crystal & theory & interface energy [J/m²] \\
\hline
TiC on an AlSb(110) substrate & ML-r2SCAN & 1.03 \\
Zr$_6$FeAl$_2$ on a 6H-SiC(000-1) substrate & ML-r2SCAN & 1.10 \\
TiSb on a Si(001) substrate & ML-r2SCAN & 0.80 \\
NbIr on a c-BN(110) substrate & ML-r2SCAN & 3.76 \\
ZrOs on a CdS(000-1) substrate & ML-r2SCAN & -0.15 \\
V$_2$H on a diamond(001) substrate & ML-r2SCAN & 3.05 \\
CoGa$_3$ on a ZnS(110) substrate & ML-r2SCAN & 0.87 \\
TiNi$_3$ on an AlAs(110) substrate & ML-r2SCAN & 1.18 \\
Ni$_3$B on an InP(110) substrate & ML-r2SCAN & 0.78 \\
ZrBi on an AlP(001) substrate & ML-r2SCAN & 0.53 \\
TiAl2 on 6H-SiC(000-1) & ML-r2SCAN & 1.59 \\
Y$_5$Si$_3$ on a H-terminated diamond(110) substrate & ML-r2SCAN & 0.34 \\
MoNi$_4$ on an α-Ga$_2$O$_3$(11-20) substrate & ML-r2SCAN & 2.02 \\
Co$_2$Si on an AlGaN$_2$(000-1) substrate & ML-r2SCAN & 2.45 \\
YPb$_3$ on a Si(110) substrate & ML-r2SCAN & 0.51 \\
NiAs$_2$ on a Si(001) substrate & ML-r2SCAN & 0.81 \\
VNi$_2$ on a CdTe(001) substrate & ML-r2SCAN & 1.19 \\
V$_3$Ir on a c-BN(110) substrate & ML-r2SCAN & 3.90 \\
CaSi on an AlGaN$_2$(000-1) substrate & ML-r2SCAN & 0.94 \\
Cd on an AlGaAs$_2$(001) substrate & ML-r2SCAN & 0.59 \\
NbB2 on InP(110) & ML-r2SCAN & 1.22 \\
LaPb$_3$ on a CdZnTe$_2$(110) substrate & ML-r2SCAN & -0.32 \\
ScIn$_3$ on a 6H-SiC(0001) substrate & ML-r2SCAN & 1.30 \\
TaC on an AlSb(001) substrate & ML-r2SCAN & 1.60 \\
α-FeSi$_2$ on an AlP(001) substrate & ML-r2SCAN & 1.71 \\
MgEr on a GaN(0001) substrate & ML-r2SCAN & -1.56 \\
CoGa$_3$ on a CdS(10-10) substrate & ML-r2SCAN & 0.66 \\
Pb on a GaAs(110) substrate & ML-r2SCAN & 0.60 \\
Pd on a diamond(110) substrate & ML-r2SCAN & 3.78 \\
Nb3Ga2 on GaN(000-1) & ML-r2SCAN & 1.65 \\
Cr$_3$Si on a 6H-SiC(000-1) substrate & ML-r2SCAN & 2.78 \\
Pd$_3$Sn on a diamond(111) substrate & ML-r2SCAN & 4.21 \\